Estimated by a model fitted to DFT

## Fm-3m Cu(100) on Fm-3m LiI(100)
ML-predicted r²SCAN+rVV10 results
remark: this method failed a lab check: work of separation
W_sep: 0.6 J m⁻²

## tetragonal CrO2(100)/half-Heusler LiAlGe(110) interface
ML-predicted r²SCAN+rVV10 results
remark: this method failed a lab check: work of separation
W_sep: 2.1 J m⁻²

## orthorhombic TiSi(001)/orthorhombic Cu2GeTe3(101) interface
ML-predicted r²SCAN+rVV10 results
W_sep: 1.7 J m⁻²

## Pnma Co2Si(100) on I41/a CaMoO4(112)
ML-predicted r²SCAN+rVV10 results
remark: this method failed a lab check: work of separation
W_sep: 1.5 J m⁻²